Estimates, from a fitted model

Columns: ML-estimated refractive index; ML-estimated atomic volume [Å³]; ML-estimated bulk modulus [GPa]; ML-estimated band gap [electron-volts]
GaN0.88Sb0.12, 2.6, 13.1, 160, 1.72
CsFe(SO4)2, 1.7, 15.1, 33, 2.61
IBr3, 2.5, 35, 9, 1.80
Bi2Te2SO10, 2.1, 14.7, 41, 3.66
lutetium tantalum sulfide (Lu3TaS7), 2.8, 20, 76, 1.60
O1.893Y0.15Zr0.85, 2.2, 11.9, 180, 4.89
cesium tetrathioarsenate (Pnma), 1.9, 35, 16, 3.06
KLa2SbO6, 1.9, 15.5, 90, 4.31
ordered Ge0.4Si0.6O2, 1.6, 12.7, 44, 7.09
TlNO2, 1.9, 16.9, 23, 2.55
Cd3Ga2Ge3O12 garnet, 1.9, 11.4, 160, 3.77
Sr3Ga2Ge3O12, 1.8, 12.8, 120, 4.69
H2Mg2Cr3O12, 1.9, 12.6, 40, 2.57
P42/mnm Rb2CuCl4(Li2O)2, 1.6, 18.8, 28, 2.74
P4/nmm BaCaAsF, 2.5, 26, 44, 1.64
Ca3In2O5I2, 2.0, 18.7, 61, 3.31
(NH4)2PdF4, 1.5, 8.6, 26, 3.26
K2Mg2Se3O12, 1.6, 14.3, 42, 5.11
In3Br7, 2.0, 34, 13, 3.22
Nd(OLi)3, 1.9, 10.8, 90, 5.49
EuBr3, 2.1, 30, 24, 2.45
Cs4Li2Fe3P3O15, 1.7, 15.7, 47, 2.62
sodium cerium nitride (Na2CeN2), 2.6, 15.6, 75, 1.78